According to ML-r²SCAN, orthorhombic CaLu6Sn6 (Amm2) has a shear modulus of 39.7 GPa.
At the ML model of the study of adsorption in HSE06 (starting from r2SCAN+rVV10's structures) level, rhombohedral Ir3Ga4(0001) surface (R-3m) shows an adsorption energy of H by HSE06 of -0.53 eV.
According to ML-r²SCAN, orthorhombic AgTiS(PS4) (Pna2_1) has a predicted band gap of 1.15 eV.
According to ML-r2SCAN+rVV10 with HSE06 band edges, the BaO-terminated cubic perovskite-structured BaSnO3(001)–Ir(001) interface has an electron barrier of -0.04 eV.
According to ML-r²SCAN, Ba2Pt3ZnGa4 (P-4m2) has a plasma frequency of 4.24 eV.
According to ML-r²SCAN, (Mo,Pb)O_x-inserted amorphous SiO2/HfO2 (inserted cations: 75% Mo, 25% Pb) (remark: a learned potential made the glass; this method failed a lab check; the HfO2 is largely crystalline) has a threshold shift of -0.473 V.
At the ML-r²SCAN level, hexagonal Zr4BiAs2P(0001) surface (P-6m2) shows a work function of 4.83 eV.
At the ML-r2SCAN with hybrid band edges level, the Ge–a-Nd0.6Sc0.4O1.29N0.14 interface (remark: a learned potential made the glass; this method failed a lab check; 4f levels left out) shows an electron barrier of 2.31 eV.
At the ML-r2SCAN+rVV10 with HSE06 band edges level, Ru on Te's site in Ge10Te4SeSO4 (P3) (in the growth that favours it most) (remark: further charges may be stable) shows a formation energy with Fermi level in mid gap of 2.66 eV.
According to ML-HSE, amorphous As53Ga8Si6Se33 (remark: a learned potential made the glass) has a predicted gap without tail states of 1.91 eV.
According to ML-r2SCAN+rVV10, monoclinic ZrGeMoO7 (P2_1/c) has a shear modulus of 46.8 GPa.
At the ML-r²SCAN level, orthorhombic BSiHg (Pmn2_1) shows a shear modulus of 39.1 GPa.
According to ML-r²SCAN, monoclinic KRbCl2O8 (P2_1/m) has a predicted band gap of 6.77 eV.
According to ML-r²SCAN, monoclinic MnAgZn3(001) surface (P2_1/m) has an adsorption energy of H by r2SCAN of 0.12 eV.
At the ML-r²SCAN level, tetragonal LiInF4 (I4_1/a) shows a mean electron mass of 0.58 electron masses.
At the ML-r2SCAN+rVV10 with HSE06 band edges level, monoclinic HfZrO4(001) [ferroelectric hafnia (100)]/YOF(0001) shows a valence offset (film less substrate) of -0.22 eV.